# Values estimated by a neural network for possibly hypothetical materials

Calculations on a-Ta–Hf–La–O (14.4 at.% Ta, 10.9 at.% Hf, 6.7 at.% La and 67.9 at.% O) with ML-r2SCAN (remark: a learned potential made the glass) yield a static dielectric constant of 19.9.
Calculations on a-Al–Ti–Y–O (23.2 at.% Al, 12.7 at.% Ti, 1.5 at.% Y and 62.5 at.% O) with ML-r2SCAN (remark: a learned potential made the glass) yield a static dielectric constant of 14.6.
With ML-r2SCAN, we obtain for a-Sr–La–Si–O (23.6 at.% Sr, 9.9 at.% La, 9.4 at.% Si and 57.2 at.% O) (remark: a learned potential made the glass) a static dielectric constant of 14.6.
With ML-r2SCAN, we obtain for a-GeSbTeSe (atomic ratio Ge:Sb:Te:Se = 15:21:60:4) (remark: a learned potential made the glass) a static dielectric constant of 37.3.
With ML-r2SCAN, we obtain for a-Si–Li–Al–O (30.6 at.% Si, 4.27 at.% Li, 0.71 at.% Al and 64.41 at.% O) (remark: a learned potential made the glass) a static dielectric constant of 4.39.
With ML-r2SCAN, we obtain for a-Ta–Ba–O (21.2 at.% Ta, 13 at.% Ba and 65.9 at.% O) (remark: a learned potential made the glass) a static dielectric constant of 14.7.
With ML-r2SCAN, we obtain for a-P–Al–La–O (13.8 at.% P, 13.8 at.% Al, 6.9 at.% La and 65.5 at.% O) (remark: a learned potential made the glass) a static dielectric constant of 8.7.
With ML-r2SCAN, we obtain for amorphous Ta37Ti27Te25Hf11 oxide (remark: a learned potential made the glass) a static dielectric constant of 20.9.
With ML-r2SCAN, we obtain for a-Si–W–B–Ba–O (14.4 at.% Si, 11.4 at.% W, 2.8 at.% B, 2.2 at.% Ba and 69.3 at.% O) (remark: a learned potential made the glass) a static dielectric constant of 6.49.
Calculations on amorphous Ta48Ge30Ti22 oxide with ML-r2SCAN (remark: a learned potential made the glass) yield a static dielectric constant of 14.8.
With ML-r2SCAN, we obtain for a-Ge–Zr–Ga–W–O (12.1 at.% Ge, 9.2 at.% Zr, 6.6 at.% Ga, 4.9 at.% W and 67.2 at.% O) (remark: a learned potential made the glass) a static dielectric constant of 10.9.
Calculations on a-Si–Hf–O (17 at.% Si, 16.3 at.% Hf and 66.7 at.% O) with ML-r2SCAN (remark: a learned potential made the glass) yield a static dielectric constant of 8.9.
With ML-r2SCAN, we obtain for a-Al–B–Ti–O (23.7 at.% Al, 13 at.% B, 2.8 at.% Ti and 60.6 at.% O) (remark: a learned potential made the glass) a static dielectric constant of 7.40.
Calculations on amorphous Ta67Zr23Mg10 oxide with ML-r2SCAN (remark: a learned potential made the glass) yield a static dielectric constant of 19.4.
With ML-r2SCAN, we obtain for a-Hf–Ti–La–O (21.2 at.% Hf, 8.2 at.% Ti, 4.8 at.% La and 65.9 at.% O) (remark: a learned potential made the glass) a static dielectric constant of 21.8.
With ML-r2SCAN, we obtain for a-Si–B–O–N (29.5 at.% Si, 6 at.% B, 57.4 at.% O and 7.1 at.% N) (remark: a learned potential made the glass) a static dielectric constant of 4.02.
Calculations on a-Hf–Zn–B–O (19.4 at.% Hf, 17 at.% Zn, 3.2 at.% B and 60.5 at.% O) with ML-r2SCAN (remark: a learned potential made the glass) yield a static dielectric constant of 16.2.
Calculations on a-GeSbSeS (atomic ratio Ge:Sb:Se:S = 14:25:11:50) with ML-r2SCAN (remark: a learned potential made the glass) yield a static dielectric constant of 13.1.
With ML-r2SCAN, we obtain for a-GeSiTeSe (atomic ratio Ge:Si:Te:Se = 23:4:37:36) (remark: a learned potential made the glass) a static dielectric constant of 13.9.
With ML-r2SCAN, we obtain for a-Ta–Ti–Ga–O (25.8 at.% Ta, 2 at.% Ti, 1.5 at.% Ga and 70.7 at.% O) (remark: a learned potential made the glass) a static dielectric constant of 18.7.
Calculations on amorphous Si41Se54Ti5 with ML-r2SCAN (remark: a learned potential made the glass) yield a static dielectric constant of 7.50.
With ML-r2SCAN, we obtain for amorphous Hf38La27Sr18Ti17 oxide (remark: a learned potential made the glass) a static dielectric constant of 19.7.
With ML-r2SCAN, we obtain for amorphous Sn39In36Zr18Zn7 oxide (remark: a learned potential made the glass) a static dielectric constant of 16.6.
Calculations on a-Ga–W–Ta–Te–O (8.6 at.% Ga, 8.6 at.% W, 7.4 at.% Ta, 6.1 at.% Te and 69.3 at.% O) with ML-r2SCAN (remark: a learned potential made the glass) yield a static dielectric constant of 12.7.